Approximate values from a learned model for real and hypothetical materials (not calculations).

With ML-r²SCAN, we obtain for Hg2Sb2Te2Se9O3 in P6_3, no. 173 a static relative permittivity of 17.5. Calculations on KLi2AsS4 in I-42m, no. 121 with ML-r²SCAN yield a static relative permittivity of 7.1. With ML-r2SCAN+U, with HSE06's ε∞, we obtain for manganese(II) phosphate in P2_1/c, no. 14 a static relative permittivity of 10.3. With ML-HSE, we obtain for Rb2Ti3O6(O2) in P-1 a static relative permittivity of 13.8. Calculations on RbZnCa3F9 in P-6c2, no. 188 with ML-r²SCAN yield a static relative permittivity of 7.4. With ML-r2SCAN+U, with HSE06's ε∞, we obtain for TiSnO4 in P2/c, no. 13 a static relative permittivity of 26.8. Calculations on Cu5FeAlRh5O13 in P3m1, no. 156 with ML-r2SCAN+U, with HSE06's ε∞ yield a static relative permittivity of 10.7. With ML-r2SCAN+rVV10 and PBEsol+U, we obtain for AlCTe3 in R-3, no. 148 a static relative permittivity of 17.6.